A fitted model's guesses for possibly hypothetical materials (not simulated directly)

At the ML-r²SCAN level, the (001) facet of Sc10Ca4Sr5Ba6O30 (P43) shows a surface energy σ of 1.01 J m-2.
According to ML-r2SCAN+U, Ca3Cu2O6 (Imm2) has a modulus of elasticity in shear of 47.6 GPa.
According to ML-r²SCAN, Y15LuO24 (C2) has an average electron effective mass of 0.56 mₑ.
According to ML-r2SCAN+rVV10, CuV2O6 (Cmce) has an average electron effective mass of 5.5 mₑ.
At the ML-r2SCAN with HSE06 band edges level, the CuAl/cadmium selenide (10-10) interface (remark: this method failed a lab check) shows an n-type Schottky barrier height of -0.20 eV.
According to ML-r²SCAN, the (102) facet of CoZnO3 (P-1) has a surface energy σ of 1.08 J m-2.
At the ML-r2SCAN+rVV10 level, amorphous Si95Ba5 oxynitride with 35% N (remark: a learned potential made the glass) shows an E_form of -2.22 eV atom⁻¹.
According to an ML model of the study of a defect (r2SCAN, against HSE06's band edges), Be on B's site in B4C (Cm) (remark: further charges may be stable) has a mid-gap defect formation energy in the most favourable chemical-potential limit of 0.46 eV.
According to ML-r²SCAN, Y4Sc4Te3PdSe12 (Cmcm) (at 300 K) has a lattice thermal conductivity without isotope scattering of 1.55 W/(m·K).
At the ML model of a learned potential level, amorphous Ga47Si6Te37S10 shows a density of 4.71 g/cm3.
According to ML-DFT-LDA, MnZr10Hf5Si16 (Cm) has a formation energy of -0.89 eV atom⁻¹.
At the ML-r²SCAN level, In5Ag2La4 (P3m1) shows a plasma frequency of 2.27 eV.